Machine-learning estimates, not calculations

We ran ML-predicted r2SCAN+rVV10 on thallium(0001) on nickel monosilicide (011) (MnP type) (remark: this method has passed no lab check, and failed one on pairs that react) and found that its reversible work per unit area to separate the interface into two free surfaces is 1.43 J m-2.
When Pnma LaInO3(100) on Fm-3m Rb2Se(110) is calculated with ML-predicted r2SCAN+rVV10, the work per unit area to separate the interface into two free surfaces is 0.91 J m-2.
We ran ML-predicted r2SCAN+rVV10 on Imma Zn2SnO4(001) [spinel (100)] on F-43m InAs(100) and found that its work per unit area to separate the interface into two free surfaces is 1.48 J m-2.
When hexagonal Ta2AlC(0001) on a cubic NdZn(100) substrate is calculated with ML-predicted r2SCAN+rVV10, the work per unit area to separate the interface into two free surfaces is 3.59 J m-2.
When tetragonal dimolybdenum nitride (101) on a cubic palladium(100) substrate is calculated with ML-predicted r2SCAN+rVV10, the work per unit area to separate the interface into two free surfaces is 4.66 J m-2.
When orthorhombic lanthanum scandate (001) on a cubic magnesium aluminate (110) substrate is calculated with ML-predicted r2SCAN+rVV10, the work per unit area to separate the interface into two free surfaces is 2.65 J m-2.
We ran ML-predicted r2SCAN+rVV10 on cubic sodium sulfide (110) on a rhombohedral KErTe2(10-14) substrate and found that its work per unit area to separate the interface into two free surfaces is 0.61 J m-2.
We ran ML-predicted r2SCAN+rVV10 on hexagonal Ta4AlC3(0001) on a cubic LaRh2(110) substrate and found that its work per unit area to separate the interface into two free surfaces is 4.38 J m-2.
When Pm-3n Mo3Ge(100) on I4/mmm In(110) is calculated with ML-predicted r2SCAN+rVV10, the work per unit area to separate the interface into two free surfaces is 2.78 J m-2.
We ran ML-predicted r2SCAN+rVV10 on orthorhombic ruthenium diboride (110) on a cubic calcium sulfide (100) substrate (remark: this method failed a lab check: work of separation) and found that its work per unit area to separate the interface into two free surfaces is 0.92 J m-2.
We ran ML-predicted r2SCAN+rVV10 on R-3m CuAlO2(01-12) on Pnma SrSnO3(001) and found that its work per unit area to separate the interface into two free surfaces is 1.65 J m-2.
When Fm-3m GeTe(110) on F-43m LuNiSb(110) is calculated with ML-predicted r2SCAN+rVV10, the work per unit area to separate the interface into two free surfaces is 1.87 J m-2.